Estimated by a model fitted to DFT

formula; functional; remark; work of separation [J/m²]
film of ThNi₂(101̄1) on germanium(111); ML-r2SCAN+rVV10; this method failed a lab check: work of separation; 2.44
film of Nb₄O₅(100) on MnIr(101); ML-r2SCAN+rVV10; -; 3.19
film of palladium(111) on GST124(0001); ML-r2SCAN+rVV10; this method failed a lab check: work of separation; 1.76
film of vanadium aluminum carbide (0001) on cesium chloride (110); ML-r2SCAN+rVV10; this method failed a lab check: work of separation; 0.58